The numbers that follow are not calculations or measurements: all are machine-learned estimates of what the specified method would give. Some random noise has been added.

Estimated bulk-to-interface segregation energy for Sc (hcp) on Ge (110) with Bi occupying one Ge site at the interface (remark: an idealized interface) (ML-r²SCAN): -1.14 eV.
Here the association energy (neutral defects, positive means attraction) for the N_{i}–Ta_{i} complex in HfZrO4 (Pc, long-range-ordered alloy) is given by ML-HSE06 as 5.20 eV.
Evaluating the segregation energy (final minus initial energy as the dopant leaves the semiconductor interior for the best interface site) for the PdTe2 (relaxed from COD 2004955)/SiGe (110) interface with one Te atom in place of a host Si atom (remark: an idealized interface) with ML-r²SCAN gives -2.0 eV.
Q: What is the ML-HSE06 E_bind (> 0 is attractive) for neutral defects for a calcium–iron defect pair (Ca_Si–Fe_i) in diamond cubic Si (Fd-3m, no. 227)? A: 2.5 eV.
Here the Eb (neutral pair from neutral constituents, energy cost of separating the pair) for the Sb_O-W_Be complex in bromellite (beryllium monoxide) is given by ML-HSE06 as 5.3 eV.
The entry for ML WSe2 containing one Pd atom adsorbed on the sheet and a single Hf atom replacing W as nearest neighbours records the ML-HSE06 binding energy (separated minus paired, all defects neutral) as 2.3 eV.
Our ML-HSE06 estimate of the association energy (energy cost of separating the pair) for neutral pair from neutral constituents for an In vacancy complexed with Sr substituting for In in bixbyite indium sesquioxide is about -0.10 eV.
As for S at an interstitial site located at the Si (100)/HfTiO4 boundary (remark: an idealized interface; a learned potential made the glass), the segregation energy with ML-r²SCAN comes out at -1.51 eV.
Evaluating the pairing energy (> 0 is attractive) for neutral pair from neutral constituents for the Se_Ge–As_Ge center in α-Ge with ML-HSE06 gives 1.0 eV.
In ML-r²SCAN, the impurity-modified work of separation associated with an interface holding 12.4 F atoms per square nanometre between Re (0001) and La2SiO5 (-101) (X1 oxyorthosilicate type) (remark: not checked against measurements) is 1.1 J m-2.
Within ML-r²SCAN, the work of separation (relaxed separated slabs minus the joined interface, per unit area, with the impurity on its preferred side) for OsB2 (110) (ruthenium diboride type) covered first with O at 2/3 monolayer coverage and then with Na (110) (remark: not checked against measurements) comes to 1.6 J m-2.
Here the binding energy (positive if they attract) (between neutral defects) for a La–vacancy defect pair (La$_{B}$–V$_{B}$) in hexagonal BN is given by ML-HSE06 as 3.86 eV.
We report the ML-r2SCAN+rVV10 impurity-modified work of separation for Cu (111)/ZrO2 (101) (tetragonal zirconia structure) with 8.8e14 atoms/cm² of Zr between film and substrate (remark: this method failed a lab check: a work of adhesion's change between two substrates) as 2.7 J m-2.
Estimated binding energy of the complex (neutral pair from neutral constituents, energy cost of separating the pair) for a Se substitutional on Si neighboring a Ru substitutional on Si in zinc-blende SiGe (compositionally ordered alloy) (ML-HSE06): 1.89 eV.
Property: interfacial work of separation (both surfaces relaxed, impurity retained by the one that binds it more strongly); system: the interface between Au (001) and ReB2 (10-10) (rhenium diboride type) containing S impurities at 1.1e15 cm⁻² (remark: this method has passed no lab check, and failed one on pairs that react); ML-r2SCAN+rVV10 value: 0.9 J m-2.
